1. Cd$_{2}$BiAsS$_{2}$ in Pmn2$_{1}$: ML-HSE06 hybrid DFT formation energy per atom -0.42 eV per atom
2. melt-quenched amorphous ZrMgO$_{x}$ (Zr:Mg = 88:12): ML-r²SCAN+rVV10 (remark: a learned potential made the glass) modulus of elasticity in tension 139 GPa
3. (010)-oriented SnTa$_{2}$O$_{6}$ surface in Cm: ML-r2SCAN meta-GGA surface energy γ 0.95 J/m^2
4. Cs$_{2}$KMg$_{3}$P$_{3}$ in P4/nmm: ML-r²SCAN+rVV10 hole mass 1.02 m_0
5. USe2O9 in P-1: ML-r2SCAN meta-GGA ion-clamped dielectric constant (r²SCAN) 3.06
6. (001)-oriented RbAgZrSe$_{2}$S surface in P2$_{1}$/m, from the bulk band edges: ML-HSE06 hybrid DFT E$_{vac}$ − E$_{VBM}$ 4.01 eV
7. Cu(001) on RuO2(101) (rutile structure): ML-r²SCAN+rVV10 (remark: this method failed a lab check) interface separation energy 2.12 J/m^2
8. melt-quenched amorphous Ge–Te–S (8 at.% Ge, 34 at.% Te and 58 at.% S): ML-r²SCAN with HSE06's shift (remark: a learned potential made the glass; this method failed a lab check) predicted optical band gap E$_{g}$ from the Tauc plot 1.00 eV
9. Mn$_{15}$O$_{20}$Br$_{6}$ in Fm-3m: ML-r²SCAN+U bulk modulus K 110 GPa
10. InAl$_{7}$N$_{8}$ in Cm, N$_{Al}$ center: ML-HSE06 hybrid DFT (remark: further charges may be stable) (0/-) acceptor level above the valence band 2.53 eV
11. Sr$_{3}$Sc$_{2}$Cr$_{2}$As$_{2}$O$_{5}$ in I4/mmm: ML-DFT (PBEsol) ρ(300 K) 79 micro-ohm cm
12. amorphous Si69Se17B14 oxide: ML-r²SCAN+rVV10 (remark: a learned potential made the glass) gravimetric density 2.53 g/cc
13. amorphous In16P15Te69: ML-r2SCAN meta-GGA (remark: a learned potential made the glass) dielectric constant κ (static) 29.5
14. crystalline HfNbC$_{2}$ on a-HfSiO$_{4}$, interfacial oxygen 7 nm⁻²: ML-r2SCAN meta-GGA (remark: a learned potential made the glass; this method failed a lab check) metal gate effective work function 4.10 eV
15. Ti4ZnNiGe2O11 in P2221: ML-r²SCAN, quasi-harmonic to first order r²SCAN orientation-averaged coefficient of linear thermal expansion at room temperature 6.3 ppm/°C
16. a-Ba$_{0.8}$Ir$_{0.2}$O$_{1.2}$ on an InAlAs$_{2}$ substrate: ML-r²SCAN with hybrid band edges (remark: a learned potential made the glass; this method failed a lab check) electron injection barrier 1.05 eV
17. a-Fe–Ta–P (68 at.% Fe, 9 at.% Ta and 23 at.% P): ML-r2SCAN meta-GGA (remark: a learned potential made the glass) gravimetric density 8.29 g/cc
18. LaGaO3/La0.5Y0.5ScO3 on LSAT(001): an ML model of a dielectric-dependent hybrid with spin–orbit coupling (remark: this method failed a lab check) band offset CBM(second layer) − CBM(first layer) 0.69 eV
19. amorphous Al44Si40Hf16 oxide: ML-r²SCAN+rVV10 (remark: a learned potential made the glass) ΔE$_{f}$ -3.17 eV per atom
20. Zn0.0625Cd0.9375Se/AlAs0.3125Sb0.6875 on InAs(110): ML-HSE06 with spin–orbit coupling (remark: this method failed a lab check) band offset CBM(second layer) − CBM(first layer) 1.17 eV
21. Pt$_{3}$Sn (111)/β-silicon nitride-type Si$_{3}$N$_{4}$ (10−10): ML-r²SCAN+rVV10 (remark: this method failed a lab check) interface separation energy 2.35 J/m^2
22. melt-quenched amorphous Y-Al-O-N (cation ratio Y:Al = 67:33, N/(N+O) = 0.41): ML-r²SCAN with HSE06's shift (remark: a learned potential made the glass; this method failed a lab check) predicted optical band gap E$_{g}$ from the Tauc plot 3.51 eV
23. MgSc$_{2}$Se$_{4}$ in Pmma: ML-r²SCAN and r²SCAN+rVV10 static ε$_{r}$ 15.9
24. AgPtAsS$_{2}$ in Imma: ML-r²SCANh ε$_{inf}$ 13.1